Machine-learning estimates, not calculations

compound	symmetry	case	theory	remark	result
HfZrO4	Pc	Cd_Hf-H_i pair, an ordered alloy	ML-predicted HSE06	shallow levels aren't counted	energy of the +1/0 transition above the valence band top 0.86 eV
m-ZrO2	-	N on O's site next to interstitial O	ML-predicted HSE06	-	pair binding energy (N_O(+3) + O_i(0) → N_O–O_i(+3)) 2.82 eV
β-Ga2O3	-	substitutional Al on the Ga site directly beside B at a site normally held by Ga	ML-predicted HSE06	-	binding energy (positive if they attract) (between neutral defects) 0.01 eV
zinc-blende GaAs	-	Ga on As's site next to Re on Ga's site	ML-HSE06	-	binding energy of the neutral pair 1.86 eV
zinc-blende ZnSe	-	Ga occupying one Zn site with one N atom in an interstitial position as its nearest neighbour	estimated HSE06	-	charge-conserving binding energy for Ga_Zn(+1) + N_i(-1) → Ga_Zn–N_i(0) 0.82 eV
germanium	-	nearest-neighbor pair of an extra, interstitial C atom and Al replacing a Ge atom	ML-estimated HSE06	-	complex binding energy, Al_Ge(-1) + C_i(+1) + h⁺ → Al_Ge–C_i(+1) 0.98 eV
zinc-blende GaP	F-43m	Cd_Ga-Fe_Ga complex	ML-predicted HSE06	shallow levels aren't counted	E(-1/-2) − E_VBM 1.26 eV
GaSb	F-43m	Ti in interstitial configuration carrying total charge +1, zinc-blende	ML-estimated r2SCAN	-	migration barrier 1.34 eV
monoclinic HfO2	P2_1/c, no. 14	vanadium in an interstitial position next to nitrogen in an interstitial position	ML-HSE	-	binding energy (positive if they attract) (Fermi level at the host's own trapped hole's level) -1.52 eV
quartz (SiO2)	P3221	Ge on Si's site next to Zn on Si's site	ML-estimated HSE06	-	complex binding energy with E_F at the valence band's top 0.22 eV
diamond	-	single P atom replacing C in the first coordination shell of the O interstitial	estimated HSE06	shallow levels aren't counted	(+1/-1) level measured from the valence band maximum 2.57 eV
wurtzite AlN	-	Ge on Al's site next to P on Al's site	ML-estimated HSE06	-	energy gain upon Ge_Al(-1) + P_Al(-2) → Ge_Al–P_Al(-3) 0.51 eV
α-CaF2	-	Y_Ca-H_i complex	ML-HSE06	shallow levels aren't counted	E(+2/0) − E_VBM 5.33 eV
β-Si3N4	-	Ag-on-Si substitution with a single Ge atom replacing Si as its nearest neighbour	ML-HSE06	shallow levels aren't counted	(0/-1) level measured from the valence band maximum 0.98 eV
c-Si	-	Na interstitial next to one Cl atom in place of a host Si atom	estimated HSE06	shallow levels aren't counted	ε(+1/0) above the valence band maximum 0.85 eV
bixbyite In2O3	Ia-3	vacant O site paired with one Na atom in place of a host In atom at nearest-neighbour distance	surrogate HSE06	-	fixed-charge binding energy (q = 0) 2.06 eV
cubic BN	-	one Ta atom in place of a host B atom directly beside the Si-on-N substitution	ML-HSE06	-	binding energy at E_F = mid-gap 2.48 eV
alpha-Al2O3	-	one C atom in place of a host O atom next to Cu at an interstitial site	ML-predicted HSE06	-	binding energy (Fermi level at the valence band's top) -4.95 eV
Ag	-	P on Ag moving with a neighbouring V_Ag, fcc	estimated r2SCAN	-	migration barrier 0.53 eV
3C-SiC	F-43m	As on Si's site next to Cd on C's site	ML-predicted HSE06	shallow levels aren't counted	thermodynamic charge transition level (+2/+1) from the valence band 0.15 eV
MgO	Fm-3m	vacancy-mediated Sb diffusion, rock-salt, on Mg's site, paired with a vacancy of Mg, charge +1	ML-estimated r2SCAN	-	long-range migration barrier 3.39 eV
A-type La2O3	-	Se at an O site paired with Sr on the La site	ML-predicted HSE06	-	fixed-charge binding energy (q = +5) 1.35 eV
CuAu-type InGaAs2	-	C on In's site next to Te on As's site, an ordered alloy	surrogate HSE06	shallow levels aren't counted	transition level above valence band (+2/+1) 0.45 eV
zircon-type HfSiO4	-	substitutional Si on the Hf site in the first coordination shell of the Al_Hf substitutional defect	surrogate HSE06	shallow levels aren't counted	location of ε(0/-1) above the valence band edge 1.13 eV